formula; symmetry; system; functional; E_vac − E_VBM [eV]
orthorhombic BaMgSnS₄ (110); No. 43; from the bulk band edges; ML-r2SCAN+rVV10; 6.6
trigonal BaAc₂O₆ (101̄0); No. 162; from the bulk band edges; ML-r2SCAN meta-GGA; 4.0
monoclinic SrCa₂YCu₂SeO₁₀ (010); No. 9; from the bulk band edges; ML-HSE06 hybrid DFT; 6.6
tetragonal ordered Sr₀.₂₅Ca₀.₇₅O (001); No. 129; from the bulk band edges; ML-r2SCAN+rVV10; 4.1